Estimates, from a fitted model

compound | ML-estimated average volume per atom [Å³/atom]
Ho2Cu0.75Ba0.25Te2S2O14, 13.7
VS2O9, 13.1
WMoO5, 14.0
NaH5C5B2O2, 10.3
BaGeCuS3, 23
Ga2HgO4, 11.9
Lu4Si4TeS4O12, 16.0
Cs2Cr0.97H8Cl5W0.03O4, 17.3
Sr2H10C7O5, 10.1
K6AgC6ClO4, 19.8
Zr2Mn6H10O7, 9.7
CuAl3Se2, 20
FeRu3, 13.3
Li3Ca2SbO6, 10.9
Ho4In21Pt10, 21
Sc0.95Hf0.05Mn6Ge6 (P6/mmm, no. 191), 14.3
Mn4CuNiH6O4, 9.4
RbIO2Cl2 (Cmcm, no. 63), 25
Te6H9Br15O4, 23
ErMgAlS4, 22
Tm2CuPr4O10, 13.7
DyAs3H6S6, 17.8
NaNiB2Te2H10, 13.1
YbSb2BrO4, 16.6
Al2Ga4Hg3Te4S8, 25
Rb2Fe2H8C4Cl2O13 (Fdd2, no. 43), 12.8
AlGaSb2, 29
InCN, 16.2
NaNiH3C3O6, 11.0
Tb2Ti3Si3.2Ge0.8, 18.1
K4Ag2WS6, 28
Ag2Sb2Sr, 26